Every entry in this file is a machine-learned estimate of what the listed functional would return, not a calculated or measured result. Some random noise has been added.

With estimated r2SCAN, the segregation energy (final minus initial energy as the dopant leaves the semiconductor interior for the best interface site) for Al substituting for Si at the Yb/SiGe (001) interface (remark: an idealized interface) is -1.0 eV.
Next is S occupying one Si site at an interface site in the amorphous Y₀.₈Sr₀.₂O₁.₄/Si (001) stack (remark: an idealized interface; a learned potential made the glass), where estimated r2SCAN puts the energy of segregation (dopant at the optimal interface site minus dopant in the semiconductor) at about -0.8 eV.
The predicted interfacial segregation energy (energy at the preferred interface site, taking the semiconductor interior as zero) for Zr₂Rh on Ge (111) with Pd at an interstitial site at the interface (remark: an idealized interface), using estimated r2SCAN, is -2.0 eV.
Property: work of separation after relaxation; system: W-terminated CuAl2-type W₂B (001) coated with Sn (100), with 7.6 atoms/nm² of N at the boundary (remark: not checked against measurements); estimated r2SCAN value: about 0.9 J/m².
As for a pair made of As-site Se and Ga-site Ta in CuAu-I ordered In0.5Ga0.5As (P-4m2, ordered alloy), the complex binding energy (neutral pair from neutral constituents, isolated defects minus complex) with estimated HSE06 comes out at 0.7 eV.
For one W atom in an interstitial position at the junction of Rh₂Ge (Co2Si type) and Si (001) (remark: an idealized interface), the estimated r2SCAN segregation energy (minimum dopant energy over interface sites minus its energy within the semiconductor) is -2.8 eV.
For the binding energy (positive if they attract) (between neutral defects) for an arsenic–yttrium defect pair (As_O–Y_Al) in rhombohedral lanthanum aluminium oxide, the estimated HSE06 value is -0.9 eV.
If you need the bulk-to-interface segregation energy for the Fe interstitial at the Si (111) face beneath a layer of TiAl₂ (remark: an idealized interface), estimated r2SCAN gives about -2.1 eV.
When the Ti_i defect at the buried interface of Y-covered Ge (111) (remark: an idealized interface) is treated with estimated r2SCAN, the segregation energy (dopant energy at the best interface site minus that inside the semiconductor) is -3.3 eV.
What does estimated r2SCAN give for the relaxed work of adhesion of Al₃Sc (111) bonded to Al-terminated 211 MAX-type Ta₂AlC (0001) with 5.7 O atoms per square nanometre in between (remark: not checked against measurements)? about 1.3 J/m².
Note that the estimated HSE06 E_b (positive = bound) for neutral defects for a vacancy of O next to interstitial Au in rutile TiO2 (P42/mnm) is 4.1 eV.
The short answer is that the estimated r2SCAN segregation energy (best interface site versus semiconductor bulk, negative values favour pile-up) for the Zn/Si (110) interface with Mn at an interstitial site (remark: an idealized interface) is -1.4 eV.
